Neural-network predictions for known or invented materials (not calculations).

Formula  Symmetry  Functional  Estimated band gap [eV]
CoMnTeO6  P-31c  ML-HSE06  1.42
Si14H11ClF3As  P-1  ML-HSE06  2.81
Ti4Ga4As2O19  Fdd2  ML-DD-r2SCANH with spin-orbit coupling  4.71
PbMg30CoO32  P4/mmm  ML-HSE06  2.60
Na2Te3SiAs4  P2/m  ML-HSE06  1.38
Ca5GeSb2  Pnma  ML-HSE06  0.85
Sr3TiC2N6  P21/c  ML-HSE06  2.71
ordered Hf2Ti3MnZn0.5Cd1.5S6  P3m1  ML-HSE06  0.00
ordered FrNa0.25Li0.75Ag2Po2  C2/m  ML-HSE06  0.73
Be2Ga5P5Se2  Imm2  ML-HSE06  2.19
BeGa2SiAs4  I-42m  ML-G0W0 with spin-orbit coupling  1.77
Rb2Nb5BH8  Pmm2  ML-HSE06  0.00
GaSi2C2N  P63mc  ML-HSE06  3.49
KRbSrBr2I2  Pnma  ML-DD-r2SCANH with spin-orbit coupling  6.54
beryllium titanium molybdenum selenide BeTiMoSe6  Pbcn  ML-evGW0  0.99
ordered K1.5Rb0.5S  P4/m  ML-G0W0 with spin-orbit coupling  4.20
Sc3CoGa2  P4mm  ML-HSE06  0.00
GdYO3  R-3c  ML-HSE06  5.77
Ba5RhAu2  P4/mbm  ML-HSE06  0.00
La2O3  I-43d  ML-HSE06  4.84
Be3ZnTeO3  P21/c  an ML model of an optimally tuned hybrid with spin-orbit coupling  3.99
potassium beryllium arsenide KBeAs  P63/mmc  ML-HSE06  1.87
NaSbAt2I8  C2/m  ML-HSE06  1.61
ScTaN  Pmmn  ML-HSE06  0.00